Surrogate-model predictions

Task: estimate the estimated r2SCAN result for interstitial Au in charge state +1 in BAs in F-43m (zinc-blende).
Answer: migration barrier 1.24 eV

Q: What does estimated HSE06 give for interstitially diffusing Ni carrying total charge +1 in rutile TiO2?
A: The diffusion barrier is 0.45 eV.